These calculated values have been blurred a little, so none is exact.

System: PtSeTe on Mo0.25W0.75S2; functional: approximate r2SCAN+rVV10 with HSE06 band edges; electron barrier from the lower sheet into the upper: 0.0 eV.
Approximate r2SCAN+rVV10 with HSE06 band edges puts the electron barrier from the lower sheet into the upper for a ZrSeS/PtTeSe heterobilayer at about -0.09 eV.
For a W₀.₅Mo₀.₅S₂/platinum diselenide heterobilayer, we find the approximate r2SCAN+rVV10 with HSE06 band edges electron barrier from the lower sheet into the upper to be about 0.37 eV.
The short answer is that the approximate r2SCAN+rVV10 with HSE06 band edges electron barrier from the lower sheet into the upper for a PtTeS/MoSTe heterobilayer (remark: unreliable, as it has next to no gap) is -0.71 eV.
Next is a gallium germanium telluride/gallium(II) sulfide heterobilayer, where approximate r2SCAN+rVV10 with HSE06 band edges puts the electron barrier from the lower sheet into the upper at about -0.58 eV.
We consider a platinum disulfide/PtTeSe heterobilayer, for which the approximate r2SCAN+rVV10 with HSE06 band edges electron barrier from the lower sheet into the upper is 0.14 eV.
Within the approximate r2SCAN+rVV10 with HSE06 band edges approximation, the electron barrier from the lower sheet into the upper for HfNBr on MoSi2N4 takes the value -0.25 eV.
System: a MoTeS/hafnium disulfide heterobilayer; functional: approximate r2SCAN+rVV10 with HSE06 band edges; electron barrier from the lower sheet into the upper: 0.1 eV.
The predicted electron barrier from the lower sheet into the upper for a CaFI/gallium(II) sulfide heterobilayer, using approximate r2SCAN+rVV10 with HSE06 band edges, is about 1.6 eV.
